Properties predicted by machine learning for materials that may not exist (not simulated directly)

Task: estimate the ML-r²SCAN+rVV10 with HSE06 band edges result for the NaCl-type GdSb (100)/ferroelectric orthorhombic HfO2 (210) interface (remark: this method failed a lab check; 4f levels left out).
Answer: electron barrier 1.8 eV

Q: What does ML-r²SCAN+rVV10 with HSE06 band edges give for I4/mmm In(001) on P4/nmm BaZrN2(001), fit 2 (remark: this method failed a lab check)?
A: The electron barrier is 0.6 eV.

Q: What does ML-r²SCAN+rVV10 with HSE06 band edges give for the CrB-type NiB (110)/B1 LiF (100) interface (remark: this method failed a lab check)?
A: The electron barrier is 5.5 eV.

Task: estimate the ML-r²SCAN+rVV10 with HSE06 band edges result for the rhombohedral Bi (01-15)/cubic SrTiO3 (110) interface (remark: this method failed a lab check).
Answer: electron barrier 0.4 eV

Q: What does ML-r²SCAN+rVV10 with HSE06 band edges give for the body-centered cubic Ta (100)/cubic CuI (100) interface (remark: this method failed a lab check)?
A: The electron barrier is 1.6 eV.

Task: estimate the ML-r²SCAN+rVV10 with HSE06 band edges result for the hexagonal WC (10-10)/orthorhombic NdRhO3 (100) interface (remark: this method failed a lab check; 4f levels left out).
Answer: electron barrier 0.8 eV

Q: What does ML-r²SCAN+rVV10 with HSE06 band edges give for the monoclinic TaSe3 (10-1)/orthorhombic BaZnF4 (110) interface (remark: this method failed a lab check)?
A: The electron barrier is 3.8 eV.

Task: estimate the ML-r²SCAN+rVV10 with HSE06 band edges result for the tetragonal Nb5Te4 (100)/orthorhombic Ag3PSe4 (010) interface (remark: this method failed a lab check).
Answer: electron barrier 0.4 eV

Task: estimate the ML-r²SCAN+rVV10 with HSE06 band edges result for the body-centered cubic W (100)/tetragonal XeIF7 (112) interface (remark: this method failed a lab check).
Answer: electron barrier 1.4 eV

Task: estimate the ML-r²SCAN+rVV10 with HSE06 band edges result for the face-centered cubic Al (110)/cubic SrTiO3 (110) interface, lattice match 2 (remark: this method failed a lab check).
Answer: electron barrier 0.1 eV

Q: What does ML-r²SCAN+rVV10 with HSE06 band edges give for the hexagonal MnSb (10-10)/orthorhombic K2S3 (100) interface, lattice match 2 (remark: this method failed a lab check)?
A: The electron barrier is 1.0 eV.

Task: estimate the ML-r²SCAN+rVV10 with HSE06 band edges result for the rhombohedral Ti2O3 (0001)/rhombohedral Ba2NF (10-14) interface (remark: this method failed a lab check).
Answer: electron barrier 0.2 eV

Q: What does ML-r²SCAN+rVV10 with HSE06 band edges give for the cubic RhSi (100)/trigonal SrMg2As2 (0001) interface (remark: this method failed a lab check)?
A: The electron barrier is 1.0 eV.

Task: estimate the ML-r²SCAN+rVV10 with HSE06 band edges result for P63/mmc Ti(10-11) on Pmn21 Cu2ZnSiS4(010) (remark: this method failed a lab check).
Answer: electron barrier 1.4 eV

Task: estimate the ML-r²SCAN+rVV10 with HSE06 band edges result for the orthorhombic YGe (001)/cubic AlP (111)A interface (remark: this method failed a lab check).
Answer: electron barrier 0.6 eV

Q: What does ML-r²SCAN+rVV10 with HSE06 band edges give for the tetragonal CoSn2 (101)/cubic SrTiO3 (100) interface (remark: this method failed a lab check)?
A: The electron barrier is 0.4 eV.

Task: estimate the ML-r²SCAN+rVV10 with HSE06 band edges result for the anti-ThCr2Si2-type Gd2BiO2 (001)/monoclinic Ba3As14 (010) interface (remark: this method failed a lab check; 4f levels left out).
Answer: electron barrier 0.9 eV

Task: estimate the ML-r²SCAN+rVV10 with HSE06 band edges result for the hexagonal Ru (0001)/monoclinic CuNbO3 (021) interface (remark: this method failed a lab check).
Answer: electron barrier 0.7 eV

Task: estimate the ML-r²SCAN+rVV10 with HSE06 band edges result for the tetragonal BaNb4O6 (001)/tetragonal MgF2 (100) interface (remark: this method failed a lab check).
Answer: electron barrier 2.0 eV

Task: estimate the ML-r²SCAN+rVV10 with HSE06 band edges result for the face-centered cubic Pt (111)/rhombohedral KErS2 (10-14) interface (remark: this method failed a lab check; 4f levels left out).
Answer: electron barrier 1.4 eV

Q: What does ML-r²SCAN+rVV10 with HSE06 band edges give for the tetragonal TiAl (101)/cubic AgSbF6 (100) interface (remark: this method failed a lab check)?
A: The electron barrier is -0.1 eV.

Q: What does ML-r²SCAN+rVV10 with HSE06 band edges give for the cubic YH2 (111)/tetragonal Li2CN2 (101) interface (remark: this method failed a lab check)?
A: The electron barrier is 1.5 eV.

Q: What does ML-r²SCAN+rVV10 with HSE06 band edges give for the hexagonal La (0001)/rhombohedral TlErS2 (0001) interface (remark: this method failed a lab check; 4f levels left out)?
A: The electron barrier is 0.5 eV.

Task: estimate the ML-r²SCAN+rVV10 with HSE06 band edges result for the full-Heusler Co2MnSn (100)/trigonal SiO2 (01-11) interface (remark: this method failed a lab check).
Answer: electron barrier 3.3 eV